ML-r²SCAN+rVV10 gives a Pt (111)/MoB (112) stack (remark: this method failed a lab check) an interfacial work of separation of 4.41 J m⁻².

ML-r²SCAN+rVV10 gives a TiN (001)/Hf-terminated SrHfO₃ (101) stack (remark: this method failed a lab check) an interfacial work of separation of 2.29 J m⁻².

ML-r²SCAN+rVV10 gives a Rh (111)/MoB (110) stack (remark: this method failed a lab check) an interfacial work of separation of 4.61 J m⁻².

ML-r²SCAN+rVV10 predicts that a Sr (111)/CaWO₄ (001) stack (remark: this method failed a lab check) has an interfacial work of separation of 0.93 J m⁻².

ML-r²SCAN+rVV10 gives a Na (110)/HfC (110) stack (remark: this method failed a lab check) an interfacial work of separation of 1.76 J m⁻².

ML-r²SCAN+rVV10 predicts that a Cd (0001)/LiGaO₂ (100) stack (remark: this method failed a lab check) has an interfacial work of separation of 1.18 J m⁻².

ML-r²SCAN+rVV10 gives an Ir (001)/YF₃ (111) stack (remark: this method failed a lab check) an interfacial work of separation of 0.72 J m⁻².

ML-r²SCAN+rVV10 gives an In (101)/rutile-structured GeO₂ (101) stack (remark: this method failed a lab check) an interfacial work of separation of 1.05 J m⁻².

ML-r²SCAN+rVV10 predicts that a Cd (0001)/LaB₆ (111) stack (remark: this method failed a lab check) has an interfacial work of separation of 0.88 J m⁻².

ML-r²SCAN+rVV10 gives a Sb (0001)/ZrO2-terminated BaZrO₃ (001) stack (remark: this method failed a lab check) an interfacial work of separation of 0.39 J m⁻².

ML-r²SCAN+rVV10 predicts that a Sb (0001)/N-terminated MoN (112̄0) stack (remark: this method failed a lab check) has an interfacial work of separation of 0.38 J m⁻².

ML-r²SCAN+rVV10 gives W(110) on B-ended TaB2(0001) (aluminium diboride structure) (remark: this method failed a lab check) an interfacial work of separation of 5.20 J m⁻².

ML-r²SCAN+rVV10 predicts that a Pt (111)/BaF₂ (110) stack (remark: this method failed a lab check) has an interfacial work of separation of 0.48 J m⁻².

ML-r²SCAN+rVV10 gives Ir(001) on WO3(010) (monoclinic tungsten trioxide structure) (remark: this method failed a lab check) an interfacial work of separation of 0.82 J m⁻².

ML-r²SCAN+rVV10 gives a Bi (0001)/V₂O₅ (001) stack (remark: this method failed a lab check) an interfacial work of separation of 0.49 J m⁻².

ML-r²SCAN+rVV10 predicts that a Tl (0001)/Ga-terminated Ti₂GaC (0001) stack (remark: this method failed a lab check) has an interfacial work of separation of 1.28 J m⁻².

ML-r²SCAN+rVV10 gives Y(0001) on BaWO4(001) (scheelite structure) (remark: this method failed a lab check) an interfacial work of separation of 1.52 J m⁻².

ML-r²SCAN+rVV10 predicts that a Ce (001)/LiAlO₂ (100) stack (remark: this method failed a lab check) has an interfacial work of separation of 0.81 J m⁻².

ML-r²SCAN+rVV10 gives an Au (001)/LiGaO₂ (100) stack (remark: this method failed a lab check) an interfacial work of separation of 1.33 J m⁻².

ML-r²SCAN+rVV10 gives a Pb (001)/ZnF₂ (110) stack (remark: this method failed a lab check) an interfacial work of separation of 0.42 J m⁻².

ML-r²SCAN+rVV10 predicts that a La (001)/TiSi-terminated Ti₅Si₃ (101̄1) stack (remark: this method failed a lab check) has an interfacial work of separation of 2.55 J m⁻².

ML-r²SCAN+rVV10 predicts that an In (101)/SnO (001) stack (remark: this method failed a lab check) has an interfacial work of separation of 0.42 J m⁻².

ML-r²SCAN+rVV10 gives Tl(0001) on B-ended Ta2B(001) (CuAl2 structure) (remark: this method failed a lab check) an interfacial work of separation of 1.67 J m⁻².

ML-r²SCAN+rVV10 gives Pd(001) on HfO2(100) (polar orthorhombic hafnia structure) (remark: this method failed a lab check) an interfacial work of separation of 1.39 J m⁻².

ML-r²SCAN+rVV10 gives Cu(111) on Ta2C(01−11) (anti-CdI2 structure) (remark: this method failed a lab check) an interfacial work of separation of 3.41 J m⁻².

ML-r²SCAN+rVV10 gives CuPd(110) on TiSi(210) (FeB structure) (remark: this method failed a lab check) an interfacial work of separation of 3.58 J m⁻².

ML-r²SCAN+rVV10 gives an Ag (001)/Si-terminated RuSi (111) stack (remark: this method failed a lab check) an interfacial work of separation of 2.21 J m⁻².

ML-r²SCAN+rVV10 predicts that a Ni (111)/W₂C (111) stack (remark: this method failed a lab check) has an interfacial work of separation of 3.96 J m⁻².

ML-r²SCAN+rVV10 predicts that a K (110)/ZrSi₂ (001) stack (remark: this method failed a lab check) has an interfacial work of separation of 0.95 J m⁻².

ML-r²SCAN+rVV10 predicts that W(110) on TaN(110) (rock salt structure) (remark: this method failed a lab check) has an interfacial work of separation of 4.81 J m⁻².

ML-r²SCAN+rVV10 gives an Al (111)/ZnO (112̄0) stack (remark: this method failed a lab check) an interfacial work of separation of 1.53 J m⁻².

ML-r²SCAN+rVV10 gives a Tl (0001)/CaZrO₃ (001) stack (remark: this method failed a lab check) an interfacial work of separation of 0.55 J m⁻².